ML estimates (not first-principles results)

According to ML-r2SCAN with HSE06's shift, amorphous Si47Mg40Na13 oxide (remark: a learned potential made the glass; this method failed a lab check) has a predicted E_Tauc of 5.7 eV.

According to ML-r²SCAN, the (114) facet of lead gallium platinum oxide (PbGa2PtO7) (#74) has a VBM depth below vacuum of 6.5 eV.

According to ML-r2SCAN with HSE06 band edges, the Si(111)/Au2Pb interface, with interfacial Ag (remark: this method failed a lab check) has a ΦBn of 0.7 eV.

At the ML model of a dielectric-dependent hybrid + spin-orbit coupling level, the CaSnO3/Ca0.5Pb0.5Hf0.75Ti0.25O3 heterojunction on a (001) LaScO3 substrate (remark: this method failed a lab check) shows a band offset CBM(second layer) − CBM(first layer) of 0.6 eV.